Estimates from a network trained on simulations (not simulated directly):

Calculations on a (101)-oriented surface of lanthanum manganese silicide (LaMnSi) (Pnma) with ML-r2SCAN yield an adsorption energy of H2O by r2SCAN of -0.93 eV.
With ML-r2SCAN+rVV10, we obtain for a (112̄4)-oriented surface of potassium palladium telluride (KPdTe) (P6₃/mmc) a surface energy of 0.51 J/m2.